# Machine-learning estimates for known or invented materials (not calculations)

Ti₂Co₂GeTe (I4̄2d), at 300 K by ML-r2SCAN -> lattice thermal conductivity κ_pure of isotopically pure material 19.2 W/(m K)
(102̄)-oriented CaTa₂O₆ surface (P1̄) by ML-r2SCAN -> γ_surf 0.85 J/m2
Hf₂ZrMn₃As₃ (I4/mmm), arsenic vacancy migration, path: the easiest by ML-r2SCAN on a learned potential's paths -> migration barrier Em 1.25 eV
interface of Si₀.₈₇₅Sn₀.₁₂₅ with Si₀.₈₇₅Ge₀.₁₂₅ on In₀.₂₅Al₀.₇₅P(001) by ML-HSE06 with spin–orbit coupling (remark: this method failed a lab check) -> valence band offset Ev(Si₀.₈₇₅Sn₀.₁₂₅) − Ev(Si₀.₈₇₅Ge₀.₁₂₅) 0.20 eV